Estimates, from a fitted model

Columns: ML-estimated band gap [electron volts]; ML-estimated Debye temperature [K]
FeCr2LiS8 is 0.9, 375
Mg2Ge0.1Si0.9 is 0.8, 565
Cd2ZrK3Br3Cl9 is 3.8, 162
Li3LaB2O6 is 6.6, 514
Ti0.92Zr0.08TeO is 0.34, 248
In1.81Ga0.19O3 is 3.4, 431
Sr2Ni0.9Zn0.1TeO6 is 3.9, 390
Al0.86In0.14P0.75Sb0.25 is 1.8, 388
Na2TaAgSe4 is 2.3, 127
Ca4OCl5.85Br0.15 is 6.8, 297
Nd2.75Sm0.25GeAgSe7 is 1.8, 226
Si9Sm6B4Sb12O15 is 1.4, 274
YAl3La6Si3O21 is 6.5, 498
SiAg3As7 is 1.0, 235
Si0.97Ni2Ge0.03O4 is 4.5, 672
La2CrFeO6 is 1.8, 474